Calculated results with some random noise added

crystal, space group, case, functional, remark, result
HfO2, Pca21, "Zr interstitial in charge state +2, polar orthorhombic, unpaired electrons: 2", approximate HSE06, "The search reached its limit of time before it had tried every likely hop, so a lower path is likelier than usual; r2SCAN's barrier changed by +0.51 eV from the smaller supercell to the larger, so it may not be converged in the cell's size; If the spin changes on the way, to 0 unpaired electrons, the barrier in r2SCAN could be as low as 2.00 eV; If the spin changes on the way, to 0 unpaired electrons, the barrier in HSE06 could be as low as 2.05 eV", migration barrier (within the (0 1 0) plane) 2.73 eV
zinc-blende InP, -, interstitial Ca atom in charge state +2, approximate HSE06, -, diffusion barrier (in all three dimensions) 1.38 eV
zinc-blende ZnTe, -, "Sb interstitial, q = +1", approximate r2SCAN, -, migration enthalpy (in all three dimensions) 0.64 eV